Estimates for ideal, clean interfaces

[ML-predicted r²SCAN+rVV10] rhombohedral Ni3Se2(01-12)/antifluorite K2Te(110) interface (remark: this method failed a lab check: work of separation): W_sep = 0.47 J m⁻²
[ML-predicted r²SCAN+rVV10] tetragonal Pd4Se(001)/pyrochlore Bi2Ir2O7(100) interface: W_sep = 2.3 J m⁻²
[ML-predicted r²SCAN+rVV10] P4/mmm MnPt(110) on P21/m PbTi3O7(001) (remark: this method failed a lab check: work of separation): W_sep = 1.49 J m⁻²
[ML-predicted r²SCAN+rVV10] Na(110)/diamond-type C(001) (remark: this method failed its lab check): W_sep = 1.21 J m⁻²